# Properties predicted by machine learning (not simulated directly)

At the ML-r2SCAN+rVV10 level, La3CS2 (space group No. 139) shows a reflectance (dip in reflectance) of 20.5 %.
At the ML-r2SCAN level, Cu3Pt4ScLa2 (space group No. 115) shows a reflectance (dip in reflectance) of 45.1 %.
According to ML-r2SCAN+rVV10, Au8Ca8SrBa7 (space group No. 71) has a reflectance (dip in reflectance) of 50.2 %.
At the ML-r2SCAN level, CoCu2Ge3 (space group Pm) shows a reflectance (dip in reflectance) of 53.1 %.
According to ML-r2SCAN, IrNiPdHf (space group No. 119) has a reflectance (dip in reflectance) of 50.1 %.
At the ML-r2SCAN level, Ni4SnLa5 (space group No. 123) shows a reflectance (dip in reflectance) of 50.7 %.
According to ML-r2SCAN, Pt2In10Nb3Mn3 (space group No. 12) has a reflectance (dip in reflectance) of 50.2 %.
According to ML-r2SCAN+rVV10, La6GeAs2Se3 (space group No. 12) has a reflectance (dip in reflectance) of 23.8 %.
According to ML-r2SCAN, Bi2InSe4 (space group R-3m) has a reflectance (dip in reflectance) of 41.7 %.
At the ML-r2SCAN level, Al4Ag5Ba2Ge (space group No. 38) shows a reflectance (dip in reflectance) of 52.8 %.
According to ML-r2SCAN, Zn11Al11Ca6 (space group No. 174) has a reflectance (dip in reflectance) of 60.1 %.
At the ML-r2SCAN+rVV10 level, Sn3PbSe4 (space group No. 65) shows a reflectance (dip in reflectance) of 56.1 %.
At the ML-r2SCAN level, Sc4Ge5Si2 (space group No. 10) shows a reflectance (dip in reflectance) of 52.9 %.
According to ML-r2SCAN, Y6Pd5Zr (space group Immm) has a reflectance (dip in reflectance) of 29.7 %.
According to ML-r2SCAN, La3Si4 (space group No. 63) has a reflectance (dip in reflectance) of 45.8 %.
At the ML-r2SCAN level, TiNb2V4Cr3Ni2 (space group R3m) shows a reflectance (dip in reflectance) of 56.6 %.
At the ML-r2SCAN level, Sc4Ru3Pt (space group R-3m) shows a reflectance (dip in reflectance) of 37.5 %.
At the ML-r2SCAN level, Ca4Sb5Ti2 (space group No. 10) shows a reflectance (dip in reflectance) of 38.2 %.
At the ML-r2SCAN+rVV10 level, GeIn3Bi2 (space group No. 141) shows a reflectance (dip in reflectance) of 68.2 %.
According to ML-r2SCAN, CoIrCaGe2 (space group No. 119) has a reflectance (dip in reflectance) of 38.3 %.
According to ML-r2SCAN, Zr2CrCoIr2Al2 (space group P-4m2) has a reflectance (dip in reflectance) of 44.6 %.
At the ML-r2SCAN+U level, CrNdO2 (space group No. 123) shows a reflectance (dip in reflectance) of 18.3 %.
According to ML-r2SCAN, Sn5Sr4Ge2 (space group No. 10) has a reflectance (dip in reflectance) of 45.4 %.
At the ML-r2SCAN level, ZrHf2Si2O2 (space group No. 7) shows a reflectance (dip in reflectance) of 40.9 %.
At the ML-r2SCAN level, ZnRhCa2 (space group No. 11) shows a reflectance (dip in reflectance) of 48.7 %.
At the ML-r2SCAN+rVV10 level, Pd4P2S (space group No. 63) shows a reflectance (dip in reflectance) of 42.9 %.
According to ML-r2SCAN, AlPt4Dy (space group No. 38) has a reflectance (dip in reflectance) of 53.8 %.
According to ML-r2SCAN, CaMg4Al2 (space group I4/mmm) has a reflectance (dip in reflectance) of 71.3 %.
According to ML-r2SCAN, Sc8CP3Se3 (space group R-3m) has a reflectance (dip in reflectance) of 23.7 %.
According to ML-r2SCAN, CuSr2Si3 (space group No. 187) has a reflectance (dip in reflectance) of 32.7 %.
According to ML-r2SCAN, Be4Re3B4 (space group No. 139) has a reflectance (dip in reflectance) of 40.2 %.
At the ML-r2SCAN level, Ni2Co25Nb3 (space group No. 188) shows a reflectance (dip in reflectance) of 59.0 %.